Neural-network predictions for known or invented materials.

With ML-r2SCAN+U, we obtain for the (151) facet of Cl4FO2U2 in Cmmm, No. 65 a surface energy σ of 0.19 J/m^2.
Calculations on Rh(001) on ZrO2(111) (baddeleyite structure) with ML-r2SCAN+rVV10 (remark: this method failed a lab check) yield an ideal work of separation of 1.62 J/m^2.
Calculations on O_Te in STe2 in C2, No. 5 with ML-DD-RSH-CAM (remark: further charges may be stable) yield a (-/0) acceptor level above the valence band of 0.68 eV.
Calculations on the (21-31) facet of Be5Rh in P-62m, No. 189 with ML-DFT-r2SCAN yield a surface energy σ of 2.21 J/m^2.
With ML-DFT-HSE06, we obtain for Fe4O8RaSr in P-3, No. 147 a high-frequency dielectric constant ε_∞ of 3.79.
Calculations on the (001) facet of BiSeW in P4/nmm, No. 129 with ML-r2SCAN+rVV10 yield a surface energy σ of 0.25 J/m^2.
Calculations on the (100) facet of Pt2SiTm in Pnma, No. 62 with ML-DFT-r2SCAN yield a WF of 2.96 eV.
Calculations on Mn3Rh5Y2 in Pm-3m, No. 221 with ML-r2SCAN, quasi-harmonic to first order yield an α_V/3 at 300 K (r2SCAN) of 11.0 ppm/°C.